Neural-network predictions

compound & symmetry & case & theory & energy to exchange two nearby atoms [eV] \\
\hline
Sn2CdBeSb4 & I-4, No. 82 & single Be ↔ Cd site swap, charge: 0 & ML-DFT (r2SCAN) & 0.03 \\
In2O & Cmcm & In and O on each other's sites, charge: 0 & ML-r2SCAN+rVV10 & 2.44 \\
Zn4Sc5La & P4/mmm, No. 123 & single La ↔ Sc site swap, charge: 0 & ML-DFT (r2SCAN) & 0.26 \\
CoIr3 & P4/mmm, No. 123 & single Co ↔ Ir site swap, charge: 0 & ML-DFT (r2SCAN) & 0.07 \\
SiFe2 & Cmcm, No. 63 & single Fe ↔ Si site swap, charge: 0 & ML-DFT (r2SCAN) & 1.09 \\
Mg3WO6 & R3 & Mg and W on each other's sites, charge: 0 & ML-DFT (r2SCAN) & 3.35 \\
Co3FeHf4 & I4/mmm, No. 139 & single Fe ↔ Co site swap, charge: 0 & ML-DFT (r2SCAN) & 0.12 \\
GeRuTe2 & I-42d, No. 122 & single Ru ↔ Ge site swap, charge: 0 & ML-r2SCAN+rVV10 & 2.90 \\
LiPr2C2N4F3 & C2/c, No. 15 & single Li ↔ Pr site swap, charge: 0 & ML-DFT (r2SCAN) & 2.71 \\
Pt3Si2 & I4/mmm, No. 139 & single Pt ↔ Si site swap, charge: 0 & ML-DFT (r2SCAN) & 2.42 \\
Ag4SiSe4 & Cm & Si and Ag on each other's sites, charge: 0 & ML-r2SCAN+rVV10 & 2.01 \\
Pd5Al3 & Pbam & Al and Pd on each other's sites, charge: 0 & ML-DFT (r2SCAN) & 1.25 \\
YPd3 & P63/mmc & Pd and Y on each other's sites, charge: 0 & ML-DFT (r2SCAN) & 3.00 \\
LiNaRb2S2 & Ibam, No. 72 & single Li ↔ Na site swap, charge: 0 & ML-r2SCAN+rVV10 & 0.30 \\
SrLa2Pt2 & P4/mbm & Pt and La on each other's sites, charge: 0 & ML-DFT (r2SCAN) & 3.40 \\
TaMgN2 & Cmcm, No. 63 & single Mg ↔ Ta site swap, charge: 0 & ML-DFT (r2SCAN) & 1.46 \\
ZnVMn2 & Fm-3m, No. 225 & single Mn ↔ V site swap, charge: 0 & ML-DFT (r2SCAN) & 0.17 \\
AlTi3 & Pmmn, No. 59 & single Al ↔ Ti site swap, charge: 0 & ML-DFT (r2SCAN) & 0.83 \\
CaNi2Al2O7·H2O & Aea2, No. 41 & single Ca ↔ Ni site swap, charge: 0 & ML-DFT (r2SCAN) & 2.61 \\
AuAgK & Pmma, No. 51 & single Ag ↔ Au site swap, charge: 0 & ML-DFT (r2SCAN) & 0.03 \\
In3As2P & P1, No. 1 & single In ↔ As site swap, charge: 0 & ML-DFT (r2SCAN) & 2.44 \\
MgGeO3 & C2/c, No. 15 & single Ge ↔ Mg site swap, charge: 0 & ML-DFT (r2SCAN) & 2.26 \\
Al7RbO2N6 & I-4m2, No. 119 & single N ↔ Al site swap, charge: 0 & ML-r2SCAN+rVV10 & 10.92 \\
ZnAs & Pbca & As and Zn on each other's sites, charge: 0 & ML-DFT (r2SCAN) & 2.32 \\
WNbSr2O6 & P1, No. 1 & single Nb ↔ W site swap, charge: 0 & ML-r2SCAN+U & 0.13 \\
Nb3BiO9 & P21/m, No. 11 & single Bi ↔ Nb site swap, charge: 0 & ML-DFT (r2SCAN) & 2.35 \\
Bi8Au2Rh & C2/m, No. 12 & single Au ↔ Rh site swap, charge: 0 & ML-DFT (r2SCAN) & 0.40 \\
BaZnMn2S4 & I-42m, No. 121 & single Mn ↔ Zn site swap, charge: 0 & ML-DFT (r2SCAN) & 0.36 \\
Ga2Pd2La & P4/nmm, No. 129 & single Ga ↔ Pd site swap, charge: 0 & ML-DFT (r2SCAN) & 0.61 \\
Sn3Ag5Ca4 & Cm, No. 8 & single Ca ↔ Ag site swap, charge: 0 & ML-DFT (r2SCAN) & 1.32 \\
Al3YN4 & Cm, No. 8 & single Al ↔ Y site swap, charge: 0 & ML-DFT (r2SCAN) & -1.20 \\
Mo3Fe2Si3 & Cmcm & Fe and Si on each other's sites, charge: 0 & ML-DFT (r2SCAN) & 1.46 \\